At the ML-r2SCAN+U level, Sr3NiO(VO4)2 (space group P2_1/c) shows a lateral contraction ratio ν of 0.290.
According to ML-r2SCAN, Ti6AsBi4 (space group Cmcm) has a lowest plasmon energy of 17.4 eV.
According to ML-r2SCAN, Ti2Ru3Rh3 (space group Pmmm) has an elastic constant C44 of 171.1 GPa.
According to ML-r2SCAN with spin–orbit coupling, K4Fr2Zn2O5 (space group C2/m) has a bandgap (r2SCAN, SOC included) of 1.91 eV.
At the ML-HSE06 level, Ba7Hf(BO3)6 (space group R-3) shows a mean atomic volume of 15.2 A^3/atom.
According to ML-r2SCAN, Ni47PdCu16 (space group I4/mmm) has a lateral contraction ratio ν of 0.314.
According to ML-r2SCAN+rVV10, H20C35O7 (space group P2/m) (at 300 K) has a κph of 2.84 W/mK.
At the ML-r2SCAN level, BaMg2O3 (space group Immm) (at 300 K) shows a median mean free path (MFP) of heat-conducting phonons of 21.6 nm.
According to ML-r2SCAN+rVV10, C2/m Nb2Se(100) on I41/a CaZnF4(112) has an interface dipole of 0.01 eV.
According to ML-r2SCAN, AuIrGeMg (space group P4mm) has a root-mean-square Fermi velocity of 8.0 ×10⁵ m/s.
According to ML-r2SCAN with spin–orbit coupling, Fr2PbI2Br2 (space group I4/mmm) has a bandgap (r2SCAN, SOC included) of 1.75 eV.
According to ML-r2SCAN+rVV10 and r2SCAN, Ba3P4 (space group Fdd2) has a maximum piezoelectric strain constant in shear of 4.5 pC/N.